Q: What does ML-r2SCAN meta-GGA give for Al1 Be2 N4 P1 [Pmn21]?
A: The average sound velocity is 7.23 km/s.

Q: What does ML-r2SCAN+rVV10 shifted to the HSE06 gap give for CaY2Se2S2 [P2/m]?
A: The absorption coefficient at 589 nm from direct transitions is 0.0 per μm.

Q: What does ML-r2SCAN meta-GGA give for Bi1 Ga7 Mg4 N16 Sn4 [I-42m] (300 K)?
A: The phonon frequency below which 50% of the heat is carried is 71.7 cm^-1.

Q: What does ML-r2SCAN meta-GGA give for C1 Ga1 Mn1 Mo1 [P63mc]?
A: The hydrostatic bulk modulus is 174 GPa.